According to ML-r²SCAN+rVV10, amorphous WO3–Al2O3–TeO2 (62.7 mol% WO3, 18.3 mol% Al2O3, 18.9 mol% TeO2) (remark: a learned potential made the glass) has a density of 5.02 g/cc. At the ML-r²SCAN+rVV10 level, amorphous Hf0.8Al0.12Sn0.08O0.78N0.78 (remark: a learned potential made the glass) shows a density of 9.21 g/cc. At the ML-r2SCAN meta-GGA level, amorphous B40Mo36W24 (remark: a learned potential made the glass) shows a density of 11.52 g/cc. At the ML-r²SCAN+rVV10 level, amorphous Zr0.59Al0.41O1.31N0.33 (remark: a learned potential made the glass) shows a density of 4.72 g/cc. At the ML-r²SCAN+rVV10 level, amorphous La0.7Sn0.3O0.69N0.64 (remark: a learned potential made the glass) shows a density of 6.23 g/cc. According to ML-r²SCAN+rVV10, amorphous Y2O3–TiO2–P2O5 (59.3 mol% Y2O3, 37.4 mol% TiO2, 3.3 mol% P2O5) (remark: a learned potential made the glass) has a density of 4.85 g/cc. According to ML-r²SCAN+rVV10, amorphous As17Nb83 (remark: a learned potential made the glass) has a density of 7.99 g/cc. According to ML-r²SCAN+rVV10, amorphous Al2O3–B2O3–Li2O (55 mol% Al2O3, 32 mol% B2O3, 13 mol% Li2O) (remark: a learned potential made the glass) has a density of 2.60 g/cc.